Machine-learning estimates, not calculations

With ML-estimated r2SCAN+rVV10, we obtain for a CaI₂ (0001) [P3̄m1]/BiO₂ (100) [C2/c] stack a work of separation W_sep of 0.17 J/m².
With ML-estimated r2SCAN+rVV10, we obtain for Li(110) on Si3N4(0001) (β-silicon nitride structure) (remark: this method failed its lab check) a work of separation W_sep of 2.29 J/m².
Calculations on a Tb (101̄1) [P6₃/mmc]/Zr₅Al₃C (101̄0) [P6₃/mcm] stack with ML-estimated r2SCAN+rVV10 yield a work of separation W_sep of 2.55 J/m².
Calculations on an Er₂O₂Se (011̄1) [P3̄m1]/Ag₂SiO₃ (011) [P2₁2₁2₁] stack with ML-estimated r2SCAN+rVV10 yield a work of separation W_sep of 1.1 J/m².
With ML-estimated r2SCAN+rVV10, we obtain for Pm-3m BaMoO3(110) on I4/mmm VNi3(101) a work of separation W_sep of 2.62 J/m².
Calculations on a V₅Si₃ (100) [I4/mcm]/ScPt (110) [Pm3̄m] stack with ML-estimated r2SCAN+rVV10 yield a work of separation W_sep of 3.4 J/m².
With ML-estimated r2SCAN+rVV10, we obtain for an YSi₂ (112̄0) [P6/mmm]/Ni₃Si (100) [Pm3̄m] stack a work of separation W_sep of 3.83 J/m².
Calculations on a Cu₂ZnSiS₄ (010) [Pmn2₁]/Cs₂HgO₂ (001) [I4/mmm] stack with ML-estimated r2SCAN+rVV10 yield a work of separation W_sep of 0.24 J/m².
With ML-estimated r2SCAN+rVV10, we obtain for a MgSc₂S₄ (110) [Fd3̄m]/CuAlTe₂ (110) [I4̄2d] stack a work of separation W_sep of 0.79 J/m².
With ML-estimated r2SCAN+rVV10, we obtain for a Sn (100) [I4₁/amd]/CaHBr (001) [P4/nmm] stack (remark: this method failed a lab check: work of separation) a work of separation W_sep of 0.24 J/m².
Calculations on a BaSe (100) [Fm3̄m]/AlF₃ (101̄4) [R3̄c] stack with ML-estimated r2SCAN+rVV10 yield a work of separation W_sep of 0.47 J/m².
With ML-estimated r2SCAN+rVV10, we obtain for I4/mcm Nb5Si3(101) on R-3 ZnSnF6(01-12) (remark: this method failed a lab check: work of separation) a work of separation W_sep of 2.26 J/m².
With ML-estimated r2SCAN+rVV10, we obtain for a NbAs (001) [I4₁md]/Ni₂Ge (100) [Pnma] stack a work of separation W_sep of 3.74 J/m².
Calculations on Pm-3n Nb3Au(100) on Fm-3m Rb2TeCl6(100) with ML-estimated r2SCAN+rVV10 (remark: this method failed a lab check: work of separation) yield a work of separation W_sep of 1.61 J/m².
With ML-estimated r2SCAN+rVV10, we obtain for a HoRh (110) [Pm3̄m]/ZnSe (110) [F4̄3m] stack (remark: this method failed a lab check: work of separation) a work of separation W_sep of 1.69 J/m².
With ML-estimated r2SCAN+rVV10, we obtain for an Ag (111) [Fm3̄m]/Zr₃Te (101) [I4̄] stack a work of separation W_sep of 1.91 J/m².
With ML-estimated r2SCAN+rVV10, we obtain for a RuAs₂ (010) [Pnnm]/Ba₃Nb₂O₈ (0001) [R3̄m] stack a work of separation W_sep of 0.4 J/m².
With ML-estimated r2SCAN+rVV10, we obtain for a CrO₂ (100) [P4₂/mnm]/Au₂O₃ (010) [Fdd2] stack (remark: this method failed a lab check: work of separation) a work of separation W_sep of 1.48 J/m².
With ML-estimated r2SCAN+rVV10, we obtain for P21/c Pd7Se2(100) on R-3m NaRhO2(0001) (remark: this method failed a lab check: work of separation) a work of separation W_sep of 1.14 J/m².
With ML-estimated r2SCAN+rVV10, we obtain for a Nb₄AlC₃ (0001) [P6₃/mmc]/LiCl (100) [Fm3̄m] stack (remark: this method failed a lab check: work of separation) a work of separation W_sep of 0.44 J/m².
With ML-estimated r2SCAN+rVV10, we obtain for Cmmm Ta5B6(010) on P63/mmc Hf(10-10) a work of separation W_sep of 5.37 J/m².
Calculations on a Re (0001) [P6₃/mmc]/TaRu (101) [P4/mmm] stack with ML-estimated r2SCAN+rVV10 yield a work of separation W_sep of 5.19 J/m².
Calculations on a Tl (0001) [P6₃/mmc]/Na₂S (111) [Fm3̄m] stack with ML-estimated r2SCAN+rVV10 (remark: this method failed a lab check: work of separation) yield a work of separation W_sep of 0.36 J/m².
With ML-estimated r2SCAN+rVV10, we obtain for P63/mmc Nb2GaC(0001) on F-43m ZnSe(111)A (remark: this method failed a lab check: work of separation) a work of separation W_sep of 2.27 J/m².
With ML-estimated r2SCAN+rVV10, we obtain for a Ti₂C (100) [Fd3̄m]/PbZrO₃ (001) [Pbam] stack (remark: this method failed a lab check: work of separation) a work of separation W_sep of 2.87 J/m².
Calculations on a NbAs₂ (201̄) [C2/m]/MgCu₂ (100) [Fd3̄m] stack with ML-estimated r2SCAN+rVV10 yield a work of separation W_sep of 2.26 J/m².
With ML-estimated r2SCAN+rVV10, we obtain for an Os (101̄1) [P6₃/mmc]/Ho (101̄1) [P6₃/mmc] stack a work of separation W_sep of 4.33 J/m².
With ML-estimated r2SCAN+rVV10, we obtain for a TbNiSb (110) [F4̄3m]/ScPtSb (110) [F4̄3m] stack a work of separation W_sep of 2.82 J/m².
With ML-estimated r2SCAN+rVV10, we obtain for a TaAs (001) [I4₁md]/ZrTe₂ (0001) [P3̄m1] stack a work of separation W_sep of 0.3 J/m².
Calculations on P63/mmc TiSe(10-10) on P4/mmm K2PdCl4(201) with ML-estimated r2SCAN+rVV10 (remark: this method failed a lab check: work of separation) yield a work of separation W_sep of 0.43 J/m².
With ML-estimated r2SCAN+rVV10, we obtain for Pmmn Cu3Sn(021) on P6/mmm LaCu2(0001) a work of separation W_sep of 2.41 J/m².
Calculations on Im-3m Mo(111) on Pm-3m LaMg(110) with ML-estimated r2SCAN+rVV10 yield a work of separation W_sep of 2.92 J/m².